Estimates for ideal, clean interfaces

ML-estimated r²SCAN+rVV10 predicts that P2/c GdTaO4(001) on Pbcn Rh2O3(100) has a work of separation (WoS) of 2.38 J m-2.